Task: estimate the ML-r2SCAN with HSE06 band edges result for F on S's site in CuAlGeS4 (I-4) (in the growth that favours it most) (remark: further charges may be stable).
Answer: charge-state 0 formation energy (EF at the VB maximum) 1.92 eV

Q: What does ML-r2SCAN+rVV10 with HSE06 band edges give for Co at the Ga position (Co_{Ga}) in AgGaSe2 (silver gallium selenide) (I-42d, tetragonal) (in the growth that favours it most) (remark: further charges may be stable)?
A: The charge-state 0 formation energy (EF at the VB maximum) is 0.61 eV.

Task: estimate the ML-r2SCAN with HSE06 band edges result for As at the O position (As_{O}) in Ca2PtSnO6 (P21/c, monoclinic) (in the growth that favours it most) (remark: further charges may be stable).
Answer: charge-state 0 formation energy (EF at the VB maximum) 5.85 eV

Q: What does ML-r2SCAN+rVV10 with HSE06 band edges give for a Zn antisite on the Mg site (Zn_{Mg}) in MgZnSe2 (I-42d, tetragonal) (in the growth that favours it most) (remark: further charges may be stable)?
A: The charge-state 0 formation energy (EF at the VB maximum) is 0.01 eV.

Task: estimate the ML-r2SCAN with HSE06 band edges result for an O antisite on the Li site (O_{Li}) in RbLiZn2O3 (P42/mnm, tetragonal) (in the growth that favours it most) (remark: further charges may be stable).
Answer: charge-state 0 formation energy (EF at the VB maximum) 2.64 eV

Q: What does ML-r2SCAN with HSE06 band edges give for a Sr antisite on the Mg site (Sr_{Mg}) in SrMgF4 (strontium magnesium fluoride) (I41/a, tetragonal) (in the growth that favours it most) (remark: further charges may be stable)?
A: The charge-state 0 formation energy (EF at the VB maximum) is 0.82 eV.

Task: estimate the ML-r2SCAN with HSE06 band edges result for N at the O position (N_{O}) in Li3PO4 (lithium phosphate) (Pmn21, orthorhombic) (in the growth that favours it most) (remark: further charges may be stable).
Answer: charge-state 0 formation energy (EF at the VB maximum) 2.06 eV

Task: estimate the ML-r2SCAN with HSE06 band edges result for a Gd antisite on the Mo site (Gd_{Mo}) in Gd2MoO6 (P42/mnm, tetragonal) (in the growth that favours it most) (remark: further charges may be stable).
Answer: charge-state 0 formation energy (EF at the VB maximum) 4.68 eV

Q: What does ML-r2SCAN with HSE06 band edges give for an As antisite on the P site (As_{P}) in Zn4Ge4Sb3As3P2 (P21, monoclinic) (in the growth that favours it most) (remark: further charges may be stable)?
A: The charge-state 0 formation energy (EF at the VB maximum) is -0.09 eV.

Q: What does ML-r2SCAN+rVV10 with HSE06 band edges give for P at the Se position (P_{Se}) in TeSe5 (C2, monoclinic) (in the growth that favours it most) (remark: further charges may be stable)?
A: The charge-state 0 formation energy (EF at the VB maximum) is 1.24 eV.

Task: estimate the ML-r2SCAN+rVV10 with HSE06 band edges result for N at the S position (N_{S}) in S8Br7Cl (Pmn21, orthorhombic) (in the growth that favours it most) (remark: further charges may be stable).
Answer: charge-state 0 formation energy (EF at the VB maximum) 2.89 eV

Q: What does ML-r2SCAN with HSE06 band edges give for Pr at the Ca position (Pr_{Ca}) in Sr4CaO5 (I4/m, tetragonal) (in the growth that favours it most) (remark: further charges may be stable)?
A: The charge-state 0 formation energy (EF at the VB maximum) is 0.54 eV.

Task: estimate the ML-r2SCAN+rVV10 with HSE06 band edges result for La at the In position (La_{In}) in Cu2InGaTe2Se2 (C2, monoclinic) (in the growth that favours it most) (remark: further charges may be stable).
Answer: charge-state 0 formation energy (EF at the VB maximum) 1.59 eV

Task: estimate the ML-r2SCAN with HSE06 band edges result for H in an interstitial position (H_{i}) in Ag2HgSiS4 (Pc, monoclinic) (in the growth that favours it most) (remark: further charges may be stable).
Answer: charge-state 0 formation energy (EF at the VB maximum) 1.86 eV

Q: What does ML-r2SCAN with HSE06 band edges give for a P antisite on the As site (P_{As}) in BeGeAsP (I212121, orthorhombic) (in the growth that favours it most) (remark: further charges may be stable)?
A: The charge-state 0 formation energy (EF at the VB maximum) is 0.02 eV.

Task: estimate the ML-r2SCAN with HSE06 band edges result for Cr on Cd's site in Cd2Si2SbP3 (Pccn) (in the growth that favours it most) (remark: further charges may be stable).
Answer: charge-state 0 formation energy (EF at the VB maximum) 1.04 eV

Task: estimate the ML-r2SCAN+rVV10 with HSE06 band edges result for O at the P position (O_{P}) in Sr2CaAl2P4 (C2/m, monoclinic) (in the growth that favours it most) (remark: further charges may be stable).
Answer: charge-state 0 formation energy (EF at the VB maximum) 1.34 eV

Task: estimate the ML-r2SCAN+rVV10 with HSE06 band edges result for N at the P position (N_{P}) in B3As2P (Imm2, orthorhombic) (in the growth that favours it most) (remark: further charges may be stable).
Answer: charge-state 0 formation energy (EF at the VB maximum) 3.26 eV

Task: estimate the ML-r2SCAN+rVV10 with HSE06 band edges result for Pd at the Cd position (Pd_{Cd}) in HgCdS2 (Pmn21, orthorhombic) (in the growth that favours it most) (remark: further charges may be stable).
Answer: charge-state 0 formation energy (EF at the VB maximum) 1.20 eV

Q: What does ML-r2SCAN+rVV10 with HSE06 band edges give for Se vacancy in Ag2Al2S3Se (C2) (in the growth that favours it most) (remark: further charges may be stable)?
A: The charge-state 0 formation energy (EF at the VB maximum) is 2.13 eV.

Q: What does ML-r2SCAN with HSE06 band edges give for Fe at the Mg position (Fe_{Mg}) in Sr2Mg3O5 (Pmmn, orthorhombic) (in the growth that favours it most) (remark: further charges may be stable)?
A: The charge-state 0 formation energy (EF at the VB maximum) is 0.57 eV.

Q: What does ML-r2SCAN+rVV10 with HSE06 band edges give for C at the Se position (C_{Se}) in Mg3SSe2 (Cc, monoclinic) (in the growth that favours it most) (remark: further charges may be stable)?
A: The charge-state 0 formation energy (EF at the VB maximum) is 3.73 eV.

Task: estimate the ML-r2SCAN with HSE06 band edges result for a missing Hf atom (V_{Hf}) in Na2HfSi2O7 (P-1, triclinic) (in the growth that favours it most) (remark: further charges may be stable).
Answer: charge-state 0 formation energy (EF at the VB maximum) 7.67 eV

Task: estimate the ML-r2SCAN with HSE06 band edges result for a Se antisite on the O site (Se_{O}) in Al2Hf2O5Se2 (P21/m, monoclinic) (in the growth that favours it most) (remark: further charges may be stable).
Answer: charge-state 0 formation energy (EF at the VB maximum) 1.39 eV

Task: estimate the ML-r2SCAN with HSE06 band edges result for Co on Zn's site in MgZnO2 (Pmc21) (in the growth that favours it most) (remark: further charges may be stable).
Answer: charge-state 0 formation energy (EF at the VB maximum) 0.24 eV

Task: estimate the ML-r2SCAN with HSE06 band edges result for interstitial H in CaGeP2 (I-42d) (in the growth that favours it most) (remark: further charges may be stable).
Answer: charge-state 0 formation energy (EF at the VB maximum) 1.95 eV

Q: What does ML-r2SCAN with HSE06 band edges give for Cl at the O position (Cl_{O}) in SrLa2O4 (Pnma, orthorhombic) (in the growth that favours it most) (remark: further charges may be stable)?
A: The charge-state 0 formation energy (EF at the VB maximum) is 2.31 eV.

Task: estimate the ML-r2SCAN+rVV10 with HSE06 band edges result for the As self-interstitial (As_{i}) in Al4Sb3As (P-43m, cubic) (in the growth that favours it most) (remark: further charges may be stable).
Answer: charge-state 0 formation energy (EF at the VB maximum) 3.31 eV

Task: estimate the ML-r2SCAN with HSE06 band edges result for a Si antisite on the Zn site (Si_{Zn}) in stannite Ag2ZnSiS4 (in the growth that favours it most) (remark: further charges may be stable).
Answer: charge-state 0 formation energy (EF at the VB maximum) 1.92 eV

Task: estimate the ML-r2SCAN+rVV10 with HSE06 band edges result for a Ba antisite on the Li site (Ba_{Li}) in LiBaN (P-6m2, hexagonal) (in the growth that favours it most) (remark: further charges may be stable).
Answer: charge-state 0 formation energy (EF at the VB maximum) 2.14 eV

Q: What does ML-r2SCAN with HSE06 band edges give for Si at the B position (Si_{B}) in Ba2Ca(BO3)2 (C2/m, monoclinic) (in the growth that favours it most) (remark: further charges may be stable)?
A: The charge-state 0 formation energy (EF at the VB maximum) is 2.42 eV.

Q: What does ML-r2SCAN+rVV10 with HSE06 band edges give for Nb at the Mo position (Nb_{Mo}) in alpha-hafnium molybdate (in the growth that favours it most) (remark: further charges may be stable)?
A: The charge-state 0 formation energy (EF at the VB maximum) is 3.18 eV.